formula	space group	theory	cohesive energy with SOC [eV/atom]
PtCu4Si	C2/m	ML-r2SCAN meta-GGA	4.4
Sr2Zn3Ge2Pt5Au2	No. 164	ML-r2SCAN meta-GGA	4.1
NiIrSb4	No. 14	ML-r2SCAN meta-GGA	3.7
AuSbO4	No. 15	ML-r2SCAN meta-GGA	3.7